Approximate values: calculated results with some random noise added.

The approximate HSE06 number for the pairing energy (Fermi energy at the conduction band edge, positive = bound) of a defect pair of a C dopant on a B site and a C dopant on a B site in h-BN (P6_3/mmc) is about -0.44 eV.
[approximate HSE06] The pairing energy ((P_Si–C_i)^{0} from P_Si^{+1} + C_i^{-1}, positive = bound) for a defect pair of a P substitutional and an interstitial C atom in Si is about 0.56 eV.
The pairing energy ((B_Mg–B_Mg)^{+2} from B_Mg^{+1} + B_Mg^{+1}, positive = bound) obtained with approximate r2SCAN for a defect pair of a B dopant on a Mg site and a B dopant on a Mg site in MgO (magnesium oxide) is about 0.55 eV.
The short answer is that the approximate HSE06 pairing energy (Fermi energy at the conduction band edge, positive = bound) for O on N's site next to Si on Al's site in wurtzite AlN (P63mc) is about 1.62 eV.
Property: pairing energy (Fermi energy at mid-gap, positive = bound); system: a defect pair of an In substitutional and a Zn substitutional in Si; approximate HSE06 value: about 1.1 eV.
The entry for a defect pair of a N dopant on a C site and a P dopant on a C site in 4H-CSi (P6_3mc) records the approximate HSE06 pairing energy ((N_C–P_C)^{0} from N_C^{+1} + P_C^{+1} + 2 e⁻, positive = bound) as 0.6 eV.
When O on F's site next to interstitial H in CaF2 (Fm-3m) is treated with approximate r2SCAN, the pairing energy ((O_F–H_i)^{-2} from O_F^{-1} + H_i^{-1}, positive = bound) is -0.5 eV.
Entry for a defect pair of a S substitutional and a S substitutional in diamond (C): approximate HSE06 pairing energy ((S_C–S_C)^{+2} from S_C^{+1} + S_C^{+1}, positive = bound) = 0.31 eV.
The pairing energy ((F_O–N_O)^{+3} from F_O^{+1} + N_O^{+2}, positive = bound) for a defect pair of a F dopant on an O site and a N dopant on an O site in alpha-quartz GeO2 (remark: the host may rearrange around F_O–N_O(+3); F_O–N_O(+3) may not be converged; the host may rearrange around N_O(+2)), according to approximate PBE0, is about -0.5 eV.
The approximate HSE06 prediction for the pairing energy ((P_N–Sc_Ga)^{+6} from P_N^{+1} + Sc_Ga^{0} + 5 h⁺, positive = bound) of a defect pair of a P dopant on a N site and a Sc dopant on a Ga site in GaN (gallium nitride) (remark: P_N–Sc_Ga(+6) can rearrange into a lower defect; P_N–Sc_Ga(+6) may not be converged) is 0.5 eV.
Note on a defect pair of a C dopant on a Si site and a C dopant on a Si site in beta-N4Si3: pairing energy ((C_Si–C_Si)^{0} from C_Si^{0} + C_Si^{0}, positive = bound) with approximate HSE06 is 0.23 eV.
In this work, the pairing energy (Fermi energy at the conduction band edge, positive = bound) for a defect pair of a S dopant on a P site and a Ga vacancy in GaP (gallium phosphide) (remark: v_Ga can rearrange into a lower defect) at the approximate HSE06 level is 1.6 eV.
Within the approximate HSE06 approximation, the pairing energy (Fermi level at the host's own trapped hole's level, positive = bound) for a defect pair of a Si dopant on a Hf site and an interstitial H atom in HfZrO4 (hafnium zirconium oxide) (Pc, modeled as an ordered alloy) takes the value about 0.17 eV.
The value we adopt for the approximate r2SCAN pairing energy ((Ga_Zr–Sc_Zr)^{0} from Ga_Zr^{0} + Sc_Zr^{0}, positive = bound) of a defect pair of a Ga dopant on a Zr site and a Sc dopant on a Zr site in monoclinic O2Zr (remark: the host may rearrange around Ga_Zr–Sc_Zr(0)) is about 1.30 eV.
Here the pairing energy ((Ag_Cd–V_Cd)^{-2} from Ag_Cd^{-1} + V_Cd^{-1}, positive = bound) for Ag on Cd's site next to a vacancy of Cd in zinc-blende CdTe (F-43m) (remark: Ag_Cd–v_Cd can rearrange into a lower defect) is given by approximate HSE06 as -0.17 eV.
System: a defect pair of an interstitial F atom and an interstitial H atom in Si; functional: approximate HSE06; pairing energy ((F_i–H_i)^{0} from F_i^{+1} + H_i^{-1}, positive = bound): about 1.2 eV.
